## amorphous Te0.36Se0.33Ge0.24S0.07
ML-r²SCAN+rVV10 results
remark: a learned potential made the glass
formation energy E_f: -0.08 eV/atom

## amorphous La0.56Hf0.44O1.72
ML-r²SCAN+rVV10 results
remark: a learned potential made the glass
formation energy E_f: -3.76 eV/atom

## amorphous Ti0.64Sr0.2Al0.09Zr0.07O1.76
ML-r²SCAN+rVV10 results
remark: a learned potential made the glass
formation energy E_f: -3.38 eV/atom

## amorphous Ta0.61B0.22Zr0.09Co0.08
ML-r2SCAN meta-GGA results
remark: a learned potential made the glass
formation energy E_f: -0.11 eV/atom